| Crystal | Functional | Remark | Electron barrier from the first layer into the second [eV] |
|---|---|---|---|
| Ba0.5Sr0.5ZrO3/KNbO3 on SrTiO3(001) | an ML model of a dielectric-dependent hybrid + SOC | this method failed a lab check | -2.3 |
| PbTiO₃/CaTiO₃, coherently strained to (001)-oriented AgNbO₃ | an ML model of a dielectric-dependent hybrid + SOC | this method failed a lab check | 0.3 |
| La₀.₅Y₀.₅Sc₀.₇₅Lu₀.₂₅O₃/BaHf₀.₇₅Sn₀.₂₅O₃, coherently strained to (001)-oriented BaSn₀.₇₅Ti₀.₂₅O₃ | an ML model of a dielectric-dependent hybrid + SOC | this method failed a lab check | -0.6 |
| Ba₀.₅Pb₀.₅HfO₃/KTa₀.₅Nb₀.₅O₃, coherently strained to (001)-oriented SrSnO₃ | an ML model of a dielectric-dependent hybrid + SOC | this method failed a lab check | -1.4 |
| SrHfO₃/Sr₀.₅Pb₀.₅TiO₃, coherently strained to (001)-oriented SrTiO₃ | an ML model of a dielectric-dependent hybrid + SOC | this method failed a lab check | -2.3 |
| BaTiO3/K0.5Ag0.5TaO3 on PbTiO3(001) | an ML model of a dielectric-dependent hybrid + SOC | this method failed a lab check | 0.2 |
| β-Ga₂O₃/β-(Al₀.₇₅In₀.₂₅)₂O₃, coherently strained to (010)-oriented β-In₀.₂₅Ga₁.₇₅O₃ | an ML model of a dielectric-dependent hybrid + SOC | this method failed a lab check | 0.9 |
| SrHfO₃/CaZrO₃, coherently strained to (001)-oriented KTaO₃ | an ML model of a dielectric-dependent hybrid + SOC | this method failed a lab check | -0.1 |
| K₀.₅Na₀.₅SbO₃/LaScO₃, coherently strained to (001)-oriented BaTiO₃ | an ML model of a dielectric-dependent hybrid + SOC | this method failed a lab check | 3.9 |
| NaNbO₃/KTaO₃, coherently strained to (001)-oriented Sr₀.₅Ca₀.₅SnO₃ | an ML model of a dielectric-dependent hybrid + SOC | this method failed a lab check | 0.4 |
| β-Al1.25In0.5Ga0.25O3/β-In0.5Ga1.5O3 on β-Al0.75In0.5Ga0.75O3(001) | an ML model of a dielectric-dependent hybrid + SOC | this method failed a lab check | -0.7 |
| YAl₀.₂₅In₀.₇₅O₃/Sr₀.₅Pb₀.₅TiO₃, coherently strained to (001)-oriented Ba₀.₅Sr₀.₅Hf₀.₂₅Sn₀.₇₅O₃ | an ML model of a dielectric-dependent hybrid + SOC | this method failed a lab check | -1.6 |
| Ba₀.₅Sr₀.₅TiO₃/SrHfO₃, coherently strained to (001)-oriented PbSn₀.₅Ti₀.₅O₃ | an ML model of a dielectric-dependent hybrid + SOC | this method failed a lab check | 2.3 |
| La₀.₅Bi₀.₅Sc₀.₇₅In₀.₂₅O₃/LaAl₀.₂₅Sc₀.₇₅O₃, coherently strained to (001)-oriented Ba₀.₅Sr₀.₅HfO₃ | an ML model of a dielectric-dependent hybrid + SOC | this method failed a lab check | 1.6 |
| La0.5Bi0.5GaO3/KTaO3 on KNbO3(001) | an ML model of a dielectric-dependent hybrid + SOC | this method failed a lab check | -1.0 |
| β-Al1.5In0.5O3/β-Al0.75Ga1.25O3 on β-Al0.5In0.25Ga1.25O3(010) | an ML model of a dielectric-dependent hybrid + SOC | this method failed a lab check | -0.1 |
| BaSnO3/LaScO3 on LaSc0.25In0.75O3(001) | an ML model of a dielectric-dependent hybrid + SOC | this method failed a lab check | 3.5 |
| β-AlIn0.25Ga0.75O3/β-AlGaO3 on β-Ga2O3(−201) | an ML model of a dielectric-dependent hybrid + SOC | this method failed a lab check | 0.2 |
| BiGaO₃/LaAlO₃, coherently strained to (001)-oriented SrHf₀.₂₅Ti₀.₇₅O₃ | an ML model of a dielectric-dependent hybrid + SOC | this method failed a lab check | 1.3 |
| β-(Al₀.₃₇₅Ga₀.₆₂₅)₂O₃/β-Al₁.₅In₀.₂₅Ga₀.₂₅O₃, coherently strained to (−201)-oriented β-Al₀.₅Ga₁.₅O₃ | an ML model of a dielectric-dependent hybrid + SOC | this method failed a lab check | 0.4 |
| PbSnO3/AgTaO3 on PbZr0.25Ti0.75O3(001) | an ML model of a dielectric-dependent hybrid + SOC | this method failed a lab check | 0.2 |
| β-Al0.75In0.25GaO3/β-Al1.5Ga0.5O3 on β-Al0.5In0.25Ga1.25O3(−201) | an ML model of a dielectric-dependent hybrid + SOC | this method failed a lab check | 0.6 |
| β-(In₀.₁₂₅Ga₀.₈₇₅)₂O₃/β-(Al₀.₆₂₅Ga₀.₃₇₅)₂O₃, coherently strained to (−201)-oriented β-Al₁.₂₅In₀.₂₅Ga₀.₅O₃ | an ML model of a dielectric-dependent hybrid + SOC | this method failed a lab check | 1.1 |
| AgNbO₃/PbTi₀.₂₅Ge₀.₇₅O₃, coherently strained to (001)-oriented SrTiO₃ | an ML model of a dielectric-dependent hybrid + SOC | this method failed a lab check | 0.5 |